Q: What does ML-r2SCAN+rVV10 shifted to the HSE06 gap give for antimony sulfochloride (P3m1)?
A: The photon energy hν at the 1 per micron onset of direct absorption is 2.35 eV.